Estimates, from a fitted model

Table. ML-estimated Debye temperature θ_D [K].
Fe2 Pt1 Yb2 = 210
Ag1 In3 S6 Zr1 = 230
As1 Ru1 Ta1 = 320
C1 O7 P2 = 470
Ta1 Ti1 Zr1 = 180
C1 S1 Sn2 = 220
BaPd13 = 260
Ru2 Sb3 = 310
In9 Ru8 Y26 = 250
Nb0.79Mo0.21B2 = 840
In5 Rb2 Ti2 = 180
Al1 Cu1 Sc1 = 420
Al3Sc0.15Hf0.85 = 470
Nb5.9Co7.1 = 400
As2 Ba1 Cr1 Ru1 = 260
As2EuSr2 = 230
In1 Ir1 Mn1 = 250
Sm2Co0.93Mg3 = 250
Hf1 Sr1 Zr1 = 190
TaHfNbN3 = 540
Nb10Ir3S40 [P2/c] = 250
Zr0.95Ti0.05As1.58Se0.39 = 360
Cu3 O12 Ru4 Y1 = 490
hexagonal Ag1 Fe1 Ge1 [P-62m, hexagonal] = 270